ML estimates for known or invented materials (not simulated directly)

monolayer GeS on MoSi2(110) / ML-r2SCAN+rVV10 / work of adhesion W_adh for rigid separation: 1.44 J m-2
C₁₄H₉LaN₂O₁₀ (P1̄, #2) / ML-DFT-r2SCAN / ε_s: 5.71
orthorhombic SrHfO₃(001)/cubic BaSnO₃(110) interface / ML-r2SCAN+rVV10 with HSE06 band edges / VBM of SrHfO₃ relative to BaSnO₃: 0.14 eV
CdSe₀.₁₂₅S₀.₈₇₅/MgTe₀.₅₆₂₅S₀.₄₃₇₅ heterostructure (substrate: InP(001)) / ML-HSE06 + spin-orbit coupling (remark: this method failed a lab check) / CBM of MgS₀.₄₃₇₅Te₀.₅₆₂₅ relative to CdS₀.₈₇₅Se₀.₁₂₅: 1.46 eV